Rough figures, taken from calculations and perturbed at random

| crystal | space group | system | theory | remark | result |
|---|---|---|---|---|---|
| ferroelectric orthorhombic hafnium oxide | - | Y dopant on a Hf site adjacent to an Y dopant on a Hf site | approximate HSE06 hybrid DFT | - | (0/-2) transition level above the valence band 1.1 eV |
| CuAu-I ordered InGaAs2 | P-4m2 | S on As's site next to a vacancy of In, an ordered alloy | approximate HSE06 hybrid DFT | v_In can rearrange into a lower defect | Eb (neutral pair from neutral constituents, > 0 is attractive) 1.31 eV |
| Sc2O3 (scandium oxide) | Ia-3, No. 206 | B_i diffusion, bixbyite, q = +3 | approximate HSE06 hybrid DFT | - | three-dimensional migration energy 2.42 eV |
| 4H-silicon carbide | P63mc, No. 186 | N dopant on a C site adjacent to an interstitial H atom | approximate HSE06 hybrid DFT | - | Eb (N_C (q = +1) + H_i (q = +1) ⇌ (N_C-H_i) (q = +2), > 0 is attractive) -0.45 eV |
| monoclinic zirconia | P21/c, No. 14 | Sc dopant on a Zr site adjacent to a Ti dopant on a Zr site | approximate HSE06 hybrid DFT | - | Eb (Sc_Zr (q = -1) + Ti_Zr (q = 0) ⇌ (Sc_Zr-Ti_Zr) (q = -1), > 0 is attractive) 0.66 eV |
| beta-silicon nitride | - | Mg dopant on a Si site | approximate HSE06 hybrid DFT | - | (0/-1) acceptor level above the valence band 0.19 eV |
| antiferrodistortive strontium titanate | - | Mg dopant on a Ti site adjacent to an interstitial H atom | approximate HSE06 hybrid DFT | sensitive to the host's soft mode; the perfect host can distort, which the reference lacks | Eb (Mg_Ti (q = -2) + H_i (q = +1) ⇌ (Mg_Ti-H_i) (q = -1), > 0 is attractive) 0.3 eV |
| zinc-blende aluminum arsenide | F-43m, No. 216 | C dopant on an As site adjacent to an interstitial H atom | approximate HSE06 hybrid DFT | - | (0/-2) transition level above the valence band 1.44 eV |
| ordered Hf0.5Zr0.5O2 | Pc, No. 7 | Ga dopant on a Hf site adjacent to a Sr dopant on a Hf site, ordered alloy | approximate HSE06 hybrid DFT | some electrons of Ga_Hf(-3) may be the host's own; the host may rearrange around Ga_Hf(-3) | Eb (n-type limit, EF = Ec, > 0 is attractive) -0.63 eV |
| 2H-molybdenum disulfide | - | missing Mo atom adjacent to a missing S atom | approximate HSE06 hybrid DFT | a lower state of v_Mo–v_S(-1) may be missing | (-1/-2) double acceptor level above the valence band 0.95 eV |
| c-indium oxide | - | interstitial F atom adjacent to an interstitial F atom | approximate HSE06 hybrid DFT | F_i–F_i(0) can rearrange into a lower defect; F_i–F_i can rearrange into a lower defect | (0/-1) acceptor level above the valence band 0.55 eV |
| rhombohedral LaAlO3 | R-3c | N on O's site next to a vacancy of Al | approximate HSE06 hybrid DFT | N_O–v_Al(+5) may not be converged; the host may rearrange around N_O–v_Al(+4) | (+5/+4) transition level above the valence band 0.98 eV |
| HfSiO4 | I41/amd | B on Si's site next to La on Hf's site | approximate HSE06 hybrid DFT | - | Eb (B_Si (q = -1) + La_Hf (q = -1) ⇌ (B_Si-La_Hf) (q = -2), > 0 is attractive) -0.13 eV |
| 2H-aluminum nitride | - | Be dopant on an Al site adjacent to a S dopant on a N site | approximate HSE06 hybrid DFT | at or just beyond a band edge in HSE06 | (0/-1) acceptor level above the valence band 6.04 eV |
| zinc-blende GaAs | F-43m | Be on Ga's site next to Be on Ga's site | approximate HSE06 hybrid DFT | - | Eb (Be_Ga (q = -1) + Be_Ga (q = -1) ⇌ (Be_Ga-Be_Ga) (q = -2), > 0 is attractive) -0.69 eV |
| anatase TiO2 | I41/amd | Al on Ti's site next to Y on Ti's site | approximate HSE06 hybrid DFT | the host may rearrange around Al_Ti–Y_Ti(+1); a lower state of Al_Ti–Y_Ti(+1) may be missing; the host may rearrange around Y_Ti(+1) | Eb (Al_Ti (q = 0) + Y_Ti (q = +1) ⇌ (Al_Ti-Y_Ti) (q = +1), > 0 is attractive) 0.8 eV |
| GaP (gallium phosphide) | F-43m, No. 216 | As_i diffusion, zinc-blende, q = -1 | approximate r2SCAN meta-GGA | - | three-dimensional migration energy 1.16 eV |
| sapphire (alumina) | - | C dopant on an Al site adjacent to a N dopant on an O site | approximate HSE06 hybrid DFT | C_Al–N_O(+4) has rearranged away from the named sites | Eb (C_Al (q = +1) + N_O (q = +3) ⇌ (C_Al-N_O) (q = +4), > 0 is attractive) 2.48 eV |
| Y2O3 (yttrium oxide) | Ia-3, No. 206 | Ta_i diffusion, bixbyite, q = +5 | approximate r2SCAN meta-GGA | r2SCAN's barrier changed by -0.42 eV from the smaller supercell to the larger, so it may not be converged in the cell's size; In r2SCAN a form with the displaced host atom further from the guest, or the host further rearranged, lies up to 0.8 eV below the lowest compact form | three-dimensional migration energy 1.65 eV |
| wurtzite gallium nitride | - | As dopant on a N site adjacent to an As dopant on a N site | approximate HSE06 hybrid DFT | - | Eb (As_N (q = +1) + As_N (q = +1) ⇌ (As_N-As_N) (q = +2), > 0 is attractive) 1.77 eV |
| Pt (platinum) | Fm-3m, No. 225 | diffusion of the Nb_Pt-v_Pt complex, fcc | approximate r2SCAN meta-GGA | The lowest form has the vacancy as far from the guest as the definition allows, so they may repel, and be kept together only by the definition | three-dimensional migration energy 2.54 eV |
| low quartz (silica) | - | As dopant on a Si site adjacent to a missing O atom | approximate HSE06 hybrid DFT | - | (0/-1) acceptor level above the valence band 5.47 eV |
| β-Ga2O3 | C2/m | F on O's site next to a vacancy of Ga | approximate HSE06 hybrid DFT | - | (+1/0) donor level above the valence band 0.66 eV |
| C (carbon) | Fd-3m, No. 227 | diffusion of the O_C-v_C complex, diamond-cubic, q = -1, unpaired electrons: 3 | approximate HSE06 hybrid DFT | The lowest form's or the saddle's largest moves, in the smaller cell and then in HSE06, add up to over 0.8 Å, so HSE06's value is less sure; If the spin changes on the way, to 1 unpaired electrons, the barrier in r2SCAN could be as low as 4.81 eV; If the spin changes on the way, to 1 unpaired electrons, the barrier in HSE06 could be as low as 5.16 eV | three-dimensional migration energy 5.33 eV |
| Si (silicon) | Fd-3m, No. 227 | diffusion of the S_Si-v_Si complex, diamond-cubic, q = 0 | approximate r2SCAN meta-GGA | By r2SCAN's final energies the form with 2 unpaired electrons is 0.03 eV lower, but its own barrier failed a test; By HSE06's final energies the form with 2 unpaired electrons is 0.12 eV lower, but its own barrier failed a test | three-dimensional migration energy 2.11 eV |
| zinc-blende CdTe | F-43m | Cl on Te's site next to In on Cd's site | approximate HSE06 hybrid DFT | - | (+2/0) transition level above the valence band 1.01 eV |
| wurtzite zinc oxide | - | Ga dopant on a Zn site adjacent to a missing O atom | approximate HSE06 hybrid DFT | - | Eb (EF = Ev + Eg/2, > 0 is attractive) -1.07 eV |
| 2H-WSe2 | P63/mmc | N on Se's site | approximate HSE06 hybrid DFT | at or just beyond a band edge in HSE06 | (+1/0) donor level below the conduction band 1.77 eV |
| GeO2 (germanium dioxide) | P3121, No. 152 | Mn_i diffusion, α-quartz, q = +2, unpaired electrons: 5 | approximate HSE06 hybrid DFT | - | ΔEm ([0 0 1] direction) 0.15 eV |
| B1 magnesium oxide | - | missing O atom adjacent to a missing O atom | approximate HSE06 hybrid DFT | - | (+4/+3) transition level above the valence band 1.81 eV |